Values estimated by a neural network for known or invented materials (not calculations)

When neutral V(O) in FeAsO4 [Cmcm, orthorhombic] (oxygen-rich environment) is calculated with ML-HSE06 hybrid DFT, the defect formation enthalpy ΔH_f is 2.20 eV.